Surrogate-model predictions

With surrogate r²SCAN+rVV10, we obtain for Sn (110) deposited on HoTl (110) an interfacial work of separation of 1.69 J/m².
With surrogate r²SCAN+rVV10, we obtain for Ir3Ge7 (110) deposited on CuAlTe2 (110) (remark: this method failed a lab check: work of separation) an interfacial work of separation of 1.54 J/m².
Calculations on BaO2 (001) deposited on LiF (100) with surrogate r²SCAN+rVV10 yield an interfacial work of separation of 0.37 J/m².
Calculations on HfGe2 (010) deposited on Ho (10-10) with surrogate r²SCAN+rVV10 yield an interfacial work of separation of 3.27 J/m².
Calculations on PdCu3 (100) deposited on LaGa2 (0001) with surrogate r²SCAN+rVV10 yield an interfacial work of separation of 3.14 J/m².
Calculations on SrPd2 (110) deposited on ilmenite-type CaSnO3 (10-14) with surrogate r²SCAN+rVV10 (remark: this method failed a lab check: work of separation) yield an interfacial work of separation of 1.63 J/m².
With surrogate r²SCAN+rVV10, we obtain for LaTaO4 (100) deposited on CuBr (110) an interfacial work of separation of 0.64 J/m².
With surrogate r²SCAN+rVV10, we obtain for Fm-3m YB12(110) on P63/mcm Hf5Si3(10-10) an interfacial work of separation of 4.88 J/m².
With surrogate r²SCAN+rVV10, we obtain for SrHg (100) deposited on AgLaOS (001) (remark: this method failed a lab check: work of separation) an interfacial work of separation of 2.34 J/m².
With surrogate r²SCAN+rVV10, we obtain for P-6m2 WN(10-10) on I4/mcm TlInTe2(100) (remark: this method failed a lab check: work of separation) an interfacial work of separation of 0.41 J/m².
With surrogate r²SCAN+rVV10, we obtain for a Cr (110)/Ni2B (112) stack (remark: this method has passed no lab check, and failed one on pairs that react) an interfacial work of separation of 4.52 J/m².
Calculations on Cmcm YSi(001) on P63mc CdS(10-10) with surrogate r²SCAN+rVV10 (remark: this method failed a lab check: work of separation) yield an interfacial work of separation of 1.17 J/m².
With surrogate r²SCAN+rVV10, we obtain for an Al (111)/NaF (001) stack (remark: this method failed a lab check: a work of adhesion's change between two substrates) an interfacial work of separation of 0.32 J/m².
Calculations on YRh2 (111) deposited on NdHg (110) with surrogate r²SCAN+rVV10 yield an interfacial work of separation of 2.79 J/m².
With surrogate r²SCAN+rVV10, we obtain for Pm-3m TiRu(110) on Imm2 Cu2GeTe3(121) an interfacial work of separation of 2.49 J/m².
Calculations on I4/mmm In(001) on P4/mcc NbTe4(110) with surrogate r²SCAN+rVV10 yield an interfacial work of separation of 0.65 J/m².
With surrogate r²SCAN+rVV10, we obtain for Ta3N5 (001) deposited on CuCl (110) an interfacial work of separation of 1.29 J/m².
Calculations on ErMg (110) deposited on TiTe2 (0001) with surrogate r²SCAN+rVV10 yield an interfacial work of separation of 1.71 J/m².
Calculations on FeRh (110) deposited on BaNbO3 (100) with surrogate r²SCAN+rVV10 yield an interfacial work of separation of 2.59 J/m².
Calculations on Al6Ge5 (10-11) deposited on LiCoO2 (0001) with surrogate r²SCAN+rVV10 yield an interfacial work of separation of 0.68 J/m².
With surrogate r²SCAN+rVV10, we obtain for YCuO2 (10-10) deposited on CuInO2 (01-12) an interfacial work of separation of 0.97 J/m².
With surrogate r²SCAN+rVV10, we obtain for CoSi (100) deposited on NbAs (001) an interfacial work of separation of 4.17 J/m².
With surrogate r²SCAN+rVV10, we obtain for P-6m2 ZrTe(11-20) on C2/c BiVO4(11-1) (remark: this method failed a lab check: work of separation) an interfacial work of separation of 1.46 J/m².
With surrogate r²SCAN+rVV10, we obtain for Ag (111) deposited on GdSb (100) an interfacial work of separation of 1.5 J/m².